Machine-learning estimates, not calculations

formula  space group  case  functional  remark  result
α-Al2O3  -  interstitial F immediately neighbouring C at a site normally held by O  ML-HSE06  shallow levels aren't counted  thermodynamic charge transition level (+5/+3) from the valence band 1.2 eV
monoclinic HfO2  -  Mn on Hf's site next to interstitial Hf  ML-estimated HSE06  -  pair binding energy at total charge -2 2 eV
quartz-type GeO2  -  interstitial Cu next to interstitial Na  ML-HSE06  shallow levels aren't counted  +3/+2 level, VBM-referenced 0.7 eV
wurtzite GaN  -  Mn on the Ga sublattice paired with a single Zn atom replacing Ga at nearest-neighbour distance  ML-estimated HSE06  shallow levels aren't counted  location of ε(-1/-2) above the valence band edge 2.28 eV
h-BN  -  complex of a Ga atom occupying a B site and a Nb atom occupying a B site  ML-predicted HSE06  shallow levels aren't counted  -1/-2 level relative to the VBM 5.06 eV
β-Si3N4  -  substitutional Nb on the Si site next to O on the N sublattice  surrogate HSE06  shallow levels aren't counted  -3/-4 charge-state transition energy above the VBM 5.51 eV
SiC  P63mc  migration of interstitial Re, 4H, charge +2  estimated HSE06  -  rate-limiting migration barrier 2.95 eV
bixbyite In2O3  Ia-3  Sc on In's site next to Zn on In's site  ML-predicted HSE06  shallow levels aren't counted  (+1/0) level measured from the valence band maximum 0.72 eV
wurtzite AlN  -  Se_N-Sn_Al pair  ML-estimated HSE06  -  binding energy (positive if they attract) (between neutral defects) 2.16 eV
Si2N2O  Cmc21  Nb on interstitial sites in the +2 charge state, orthorhombic  ML-predicted r2SCAN  -  migration barrier 0.88 eV
β-Ga2O3  -  substitutional K on the Ga site and one H atom in an interstitial position on neighbouring sites  ML-estimated HSE06  shallow levels aren't counted  charge transition level (0/-1) below the conduction band minimum 2.94 eV
α-quartz SiO₂  P3₂21  complex formed by an Y-for-Si substitution and a vanadium interstitial defect  surrogate HSE06  -  binding energy (positive if they attract) (Y_Si(-1) + vanadium_i(0) → Y_Si–vanadium_i(-1)) 0.69 eV
HfZrO4  Pc  N_O-Y_Zr complex, an ordered alloy  estimated HSE06  -  energy lowering upon pairing, N_O(+4) + Y_Zr(-1) → N_O–Y_Zr(+3) 0.79 eV
zinc-blende GaAs  F-43m  single Sb atom replacing Ga immediately neighbouring Se at a site normally held by As  ML-predicted HSE06  -  binding energy, neutral complex from neutral partners 0.12 eV
SiGe, ordered as zinc blende (the real alloy is random)  -  B on the Ge site next to Mg substituting for Ge  ML-HSE06  -  fixed-charge binding energy for B_Ge(-1) + Mg_Ge(0) → B_Ge–Mg_Ge(-1) 0.28 eV
Ru  P63/mmc  W substituting Ru and migrating via a Ru vacancy, hcp  ML-predicted r2SCAN  -  migration barrier 2.44 eV
monoclinic ZrO2  -  Na atom at an interstitial site, q = +1  ML-estimated HSE06  -  rate-limiting migration barrier 2.36 eV
InGaZnO4  P2/m  nearest-neighbour configuration of a single Al atom replacing In and substitutional Li on the Zn site, an ordered alloy  surrogate HSE06  -  binding energy for E_F pinned at the valence band's top 0.08 eV
fluorite CaF2  -  interstitial Bi [+1]  estimated r2SCAN  -  activation energy for migration 1.26 eV
CuAu-I ordered InGaAs2  P-4m2  Mg on Ga's site next to interstitial Ni, an ordered alloy  ML-predicted HSE06  shallow levels aren't counted  ε(0/-1) − E_V 0.43 eV
MgO  Fm-3m  first-neighbour pair formed by interstitial Cl and a vacant O site  ML-predicted HSE06  shallow levels aren't counted  position of the +1/0 level above the VBM 3.95 eV